BiOCl(001)/Ca4P2O(001) junction
functional: ML-r²SCAN+rVV10 with HSE06 band edges
E_v(BiOCl) - E_v(Ca4P2O): -3.40 eV

Cd6SnGe2PbO14 (space group I4/mmm), O vacancy hopping, ion charge: -2, path: the easiest
functional: ML-r²SCAN on a learned potential's paths
diffusion energy barrier: 0.85 eV

Cs4Li2Sc2PbBr14 (space group Pcca)
functional: ML-HSE06 hybrid DFT
ε_∞: 3.33

TiMnCoGa(110) slab (space group F-43m)
functional: ML-r2SCAN meta-GGA
electron work function: 4.40 eV